# Estimates from a network trained on simulations (not simulated directly)

With ML-r²SCAN+rVV10, we obtain for glassy Sn<sub>0.12</sub>Ge<sub>0.19</sub>Se<sub>0.26</sub>S<sub>0.43</sub> (remark: a learned potential made the glass) a formation energy of -0.3 eV/atom.
With ML-r²SCAN+rVV10, we obtain for glassy Al<sub>0.9</sub>B<sub>0.1</sub>O<sub>1.5</sub> (remark: a learned potential made the glass) a formation energy of -3.1 eV/atom.
Calculations on melt-quenched amorphous Fe<sub>0.46</sub>W<sub>0.41</sub>Si<sub>0.13</sub> with ML-r2SCAN (remark: a learned potential made the glass) yield a formation energy of 0.2 eV/atom.
With ML-r²SCAN+rVV10, we obtain for glassy Ti<sub>0.59</sub>Zr<sub>0.22</sub>Al<sub>0.11</sub>Ge<sub>0.08</sub>O<sub>1.945</sub> (remark: a learned potential made the glass) a formation energy of -3.2 eV/atom.
Calculations on glassy In<sub>0.84</sub>N<sub>0.16</sub> (mass density 2.456 g cm⁻³) with ML-r²SCAN+rVV10 (remark: a learned potential made the glass) yield a formation energy of 0.0 eV/atom.
With ML-r²SCAN+rVV10, we obtain for glassy B<sub>0.43</sub>Ga<sub>0.32</sub>K<sub>0.25</sub>O<sub>1.25</sub> (remark: a learned potential made the glass) a formation energy of -2.3 eV/atom.
With ML-r²SCAN+rVV10, we obtain for glassy In<sub>0.52</sub>Ge<sub>0.25</sub>Sn<sub>0.13</sub>Si<sub>0.1</sub>O<sub>1.74</sub> (remark: a learned potential made the glass) a formation energy of -1.9 eV/atom.
With ML-r²SCAN+rVV10, we obtain for amorphous Hf60Al21Nb14Y5 oxide (remark: a learned potential made the glass) a formation energy of -3.5 eV/atom.
Calculations on amorphous Si88Ca12 oxynitride with 31% N with ML-r²SCAN+rVV10 (remark: a learned potential made the glass) yield a formation energy of -2.4 eV/atom.
With ML-r²SCAN+rVV10, we obtain for glassy Hf<sub>0.85</sub>Ta<sub>0.15</sub>O<sub>2.075</sub> (remark: a learned potential made the glass) a formation energy of -3.6 eV/atom.
Calculations on glassy Al<sub>0.7</sub>Ge<sub>0.3</sub>O<sub>1.65</sub> with ML-r²SCAN+rVV10 (remark: a learned potential made the glass) yield a formation energy of -2.7 eV/atom.
Calculations on glassy Ta<sub>0.41</sub>Si<sub>0.32</sub>Zr<sub>0.27</sub>O<sub>2.205</sub> with ML-r²SCAN+rVV10 (remark: a learned potential made the glass) yield a formation energy of -3.1 eV/atom.
Calculations on glassy Ag<sub>0.36</sub>Te<sub>0.14</sub>Se<sub>0.5</sub> with ML-r²SCAN+rVV10 (remark: a learned potential made the glass) yield a formation energy of 0.0 eV/atom.
With ML-r²SCAN+rVV10, we obtain for glassy Ta<sub>0.33</sub>As<sub>0.24</sub>Se<sub>0.43</sub> (remark: a learned potential made the glass) a formation energy of -0.6 eV/atom.
Calculations on amorphous Ta75Zr22Nb3 oxide with ML-r²SCAN+rVV10 (remark: a learned potential made the glass) yield a formation energy of -3.1 eV/atom.
With ML-r²SCAN+rVV10, we obtain for glassy Nb<sub>0.33</sub>Ti<sub>0.31</sub>Ta<sub>0.19</sub>Al<sub>0.17</sub>O<sub>2.175</sub> (remark: a learned potential made the glass) a formation energy of -3.1 eV/atom.
Calculations on glassy Ca<sub>0.53</sub>Ti<sub>0.47</sub>O<sub>1.47</sub> with ML-r²SCAN+rVV10 (remark: a learned potential made the glass) yield a formation energy of -3.3 eV/atom.
With ML-r²SCAN+rVV10, we obtain for amorphous Si92B8 oxynitride with 45% N (remark: a learned potential made the glass) a formation energy of -2.0 eV/atom.
Calculations on glassy H-Si (43 at.% Si, balance H, mass density 1.720 g cm⁻³) with ML-r²SCAN+rVV10 (remark: a learned potential made the glass) yield a formation energy of 0.1 eV/atom.
Calculations on glassy Ga<sub>0.82</sub>Ta<sub>0.18</sub>O<sub>1.68</sub> with ML-r²SCAN+rVV10 (remark: a learned potential made the glass) yield a formation energy of -2.2 eV/atom.
Calculations on amorphous C95Zr5 at 3.262 g/cm³ with ML-r²SCAN+rVV10 (remark: a learned potential made the glass) yield a formation energy of 0.6 eV/atom.
With ML-r²SCAN+rVV10, we obtain for glassy P<sub>0.16</sub>Te<sub>0.45</sub>Se<sub>0.39</sub> (remark: a learned potential made the glass) a formation energy of 0.1 eV/atom.
With ML-r²SCAN+rVV10, we obtain for amorphous Zn83Si17 oxide (remark: a learned potential made the glass) a formation energy of -1.9 eV/atom.
With ML-r2SCAN, we obtain for melt-quenched amorphous Co<sub>0.74</sub>Y<sub>0.07</sub>Si<sub>0.06</sub>B<sub>0.13</sub> (remark: a learned potential made the glass) a formation energy of 0.0 eV/atom.
With ML-r²SCAN+rVV10, we obtain for glassy Ta<sub>0.92</sub>Sc<sub>0.06</sub>Al<sub>0.02</sub>O<sub>2.42</sub> (remark: a learned potential made the glass) a formation energy of -3.1 eV/atom.
With ML-r²SCAN+rVV10, we obtain for glassy YSiO<sub>x</sub>N<sub>y</sub> (Y:Si = 54:46, O:N = 83:17) (remark: a learned potential made the glass) a formation energy of -3.1 eV/atom.
With ML-r²SCAN+rVV10, we obtain for glassy Hf<sub>0.42</sub>Ta<sub>0.28</sub>Al<sub>0.22</sub>Sc<sub>0.08</sub>O<sub>1.99</sub> (remark: a learned potential made the glass) a formation energy of -3.4 eV/atom.
With ML-r²SCAN+rVV10, we obtain for amorphous Ge24S60Se16 (remark: a learned potential made the glass) a formation energy of -0.2 eV/atom.
With ML-r²SCAN+rVV10, we obtain for glassy Sb<sub>0.18</sub>Se<sub>0.82</sub> (remark: a learned potential made the glass) a formation energy of 0.0 eV/atom.
Calculations on glassy Sr<sub>0.3</sub>In<sub>0.08</sub>Se<sub>0.62</sub> with ML-r²SCAN+rVV10 (remark: a learned potential made the glass) yield a formation energy of -1.2 eV/atom.
With ML-r²SCAN+rVV10, we obtain for glassy Ga<sub>0.17</sub>As<sub>0.17</sub>Se<sub>0.66</sub> (remark: a learned potential made the glass) a formation energy of -0.2 eV/atom.
Calculations on amorphous B78La22 oxide with ML-r²SCAN+rVV10 (remark: a learned potential made the glass) yield a formation energy of -2.9 eV/atom.